Estimated by a model fitted to DFT

I4/mmm Pt2Si(100) on Cmcm Fe3Al2Si4(010) was studied in ML-r²SCAN+rVV10, where its separation work equals 3.42 J/m^2.

Within ML-r²SCAN+rVV10, the Cd(0001)/layered boron nitride-structured BN(0001) interface (remark: this method failed its lab check) is found to have an ideal work of separation (W_sep) of 0.29 J/m^2.